The ML-estimated thermal conductivity of YbZn₂Ga₂ lies near 53 W/(m K).

The ML-estimated average volume per atom of CuH5C2O4I lies near 12.0 Å^3.

The ML-estimated bandgap of Sn₀.₁₉Al₀.₈₁O₂ lies near 5.58 eV.

The ML-estimated electron affinity EA of BaCr₄Se₇ lies near 4.22 eV.

The ML-estimated bandgap of Bi₀.₉₈Sb₀.₀₂OI lies near 1.61 eV.

The ML-estimated bandgap of Lu0.54Er0.46VO4 (space group I41/amd) lies near 3.64 eV.

The ML-estimated highest Γ-point phonon frequency of NaDyCl4 lies near 279 cm⁻¹.

The ML-estimated average volume per atom of Ce₂Mg lies near 32 Å^3.

The ML-estimated thermal expansion coefficient α of Zn₁.₄₃Cu₀.₅₇ [Pm3̄m] lies near 22.6 10⁻⁶ K⁻¹.

The ML-estimated C11 of Se₀.₀₁S₀.₉₉ lies near 13 GPa.

The ML-estimated lattice parameter a of Re₀.₄₇W₀.₅₃C (space group Fm3̄m) lies near 4.246 Å.

The ML-estimated average volume per atom of MgF₃ lies near 10.9 Å^3.